* LaS2 (Pnma), N on S's site, in the growth that favours it most: ML-r2SCAN with HSE06 band edges (remark: further charges may be stable) midgap formation energy 3.00 eV
* Zr2PdGa3 (P63/mmc), (20-23) surface: ML-r2SCAN electron work function 4.03 eV
* KCd₈Si₄Au (P4/nmm, no. 129), (001) face: ML-r2SCAN *CO adsorption energy ΔE from r2SCAN -0.28 eV
* cubic GeTe(110)/rhombohedral Al₂O₃(0001) interface: ML-r2SCAN+rVV10 with HSE06 band edges valence band offset ΔEv (positive if lower in Al₂O₃) 3.41 eV
* Li₂GeSe₃ (P2₁/c, no. 14): ML-GW (G0W0@r2SCAN) estimated band gap 3.30 eV
* RuRh₂PtGa₄ (R-3m, no. 166): ML-r2SCAN+rVV10 estimated band gap 0.00 eV
* BaF₂(110)/KInTe₂(110) interface: ML-r2SCAN+rVV10 with HSE06 band edges valence band offset ΔEv (positive if lower in KInTe₂) -4.97 eV
* In0.125Al0.25Ga0.625As/AlAs on GaAs0.625Sb0.375(110): ML-HSE06+SOC (remark: this method failed a lab check) conduction band offset ΔEc (positive if lower in In₀.₁₂₅Al₀.₂₅Ga₀.₆₂₅As) 0.40 eV
* MgSnN2 (Pna21), (100) surface, from the bulk band edges: ML-r2SCAN ionisation energy 5.57 eV
* CdTe(001)–Ir₂Si interface: ML-r2SCAN specific interface energy γi 1.18 J/m2
* Sc₂MgH₂ (I4/mmm, no. 139): ML-PBEsol heat of formation -0.42 eV atom⁻¹
* LaAlO₃/BaHf₀.₂₅Ti₀.₇₅O₃ heterojunction on SrZr₀.₇₅Ti₀.₂₅O₃(001): an ML model of a dielectric-dependent hybrid+SOC (remark: this method failed a lab check) valence band offset ΔEv (positive if lower in BaHf₀.₂₅Ti₀.₇₅O₃) 0.07 eV
* SrMn2P2 (I4/mmm): ML-GW (G0W0@r2SCAN) estimated band gap 0.84 eV
* GaAl₇N₈ (Cm, no. 8), Ge substituting for N (GeN), under the most favorable growth conditions for the defect: ML-r2SCAN with HSE06 band edges (remark: further charges may be stable) midgap formation energy 6.49 eV
* a-SiO₂-Y₂O₃ (molar ratio 90.7:9.3): ML-r2SCAN (remark: a learned potential made the glass) formation energy per atom -3.05 eV atom⁻¹
* a-Ta₂O₅-HfO₂-ZrO₂-Li₂O (molar ratio 58.1:24.2:14.5:3.2): ML-r2SCAN (remark: a learned potential made the glass) dielectric constant κ (static) 18.9